Estimated by a model fitted to DFT

[estimated HSE06] β-Si3N4, Sr on the Si sublattice and the Be interstitial side by side: charge-neutral pair binding energy = 6.93 eV